| Crystal | Symmetry | System | Method | Remark | Result |
|---|---|---|---|---|---|
| KNa3Cd4Sb4 | I-42d, no. 122 | (112) surface plane | an ML model of the study of adsorption in HSE06+D4 (starting from r²SCAN+rVV10's structures) | - | O adsorption energy (HSE06+D4) 0.8 eV |
| Y3Zn2In3S8 | P2/m, no. 10 | - | ML-r²SCAN+rVV10 | - | ΔE_f -1.4 eV per atom |
| 1L WSe2–a-Be0.9Mg0.1O interface | - | - | ML-r²SCAN with hybrid band edges | a learned potential made the glass; this method failed a lab check | electron barrier from WSe2 into Be0.9Mg0.1O1 3.1 eV |
| amorphous Al59Ba41 oxide | - | - | ML-r²SCAN with HSE06's shift | a learned potential made the glass; this method failed a lab check | predicted optical band gap (Tauc) 5.1 eV |